Source of all values: a machine-learned model estimating the named method's output, not calculations or measurements. Some random noise has been added.

Note that the surrogate DFT-HSE06 association energy (positive if bound) for neutral pair from neutral constituents for a gold–chlorine defect pair (Au_{i}–Cl_{i}) in diamond-cubic Ge is about 1.4 eV.
Surrogate r2SCAN+rVV10 predicts the impurity-modified work of separation for the silver(111)/Hf-terminated hafnium diboride (0001) junction incorporating 1.7e14 atoms/cm² of C (remark: this method has passed no lab check, and failed one on pairs that react) to be 3.30 J/m^2.
The short answer is that the surrogate DFT-r2SCAN dopant segregation energy (positive if the dopant prefers the semiconductor interior to every interface site) for substitutional C on the Si site at the junction of CaGe and silicon(001) (remark: an idealized interface) is -0.4 eV.
The complex binding energy for neutral pair from neutral constituents (positive means attraction) obtained with surrogate DFT-HSE06 for a complex of gold incorporated on the yttrium sublattice and a hydrogen interstitial defect in cubic yttrium sesquioxide (#206) is about 4.3 eV.
Result for the Pt3Sn(111)-on-O-terminated PdCoO2(0001) interface carrying O at a coverage of 0.25 ML (remark: this method has passed no lab check, and failed one on pairs that react), surrogate r2SCAN+rVV10 level, separation energy per unit area (after relaxation, impurity kept on the side that minimizes the energy): 1.9 J/m^2.
